Estimates from a network trained on simulations for real and hypothetical materials (not simulated directly)

## Mn3CuN (P-6m2), (11-22) surface
ML-r2SCAN+rVV10 results
WF: 4.05 eV

## niobium nickel sulfide (Nb₄NiS) (P4/mcc), (101)-oriented surface
ML-r²SCAN results
WF: 3.90 eV

## CaNi2 (Fd-3m), (111) surface
ML-r²SCAN results
WF: 2.60 eV

## Mg-Ag-Zn compound Mg₃AgZn₂ (P4/mmm), (101)-oriented surface
ML-r²SCAN results
WF: 3.86 eV